{"compound": "Ga1 Li1 N3 Nb1", "space_group": "P21", "system": "Ga-on-N antisite", "method": "ML-r²SCAN with HSE06 band edges", "remark": "further charges may be stable", "(+/0) level relative to the valence band maximum [eV]": 2.3}
{"compound": "Ge2 Rb2 S5", "space_group": "C2/c", "system": "S-on-Ge antisite", "method": "ML-HSE06 hybrid DFT", "remark": "further charges may be stable", "(+/0) level relative to the valence band maximum [eV]": 1.0}
{"compound": "Lu2Sc2C3", "space_group": "I213", "system": "C vacancy", "method": "ML-DD-RSH-CAM", "remark": "further charges may be stable", "(+/0) level relative to the valence band maximum [eV]": 0.8}
{"compound": "In1 S3 Sb1", "space_group": "Pnma", "system": "substitutional Te impurity at the Sb site", "method": "ML-r²SCAN+rVV10 with HSE06 band edges", "remark": "further charges may be stable", "(+/0) level relative to the valence band maximum [eV]": 1.5}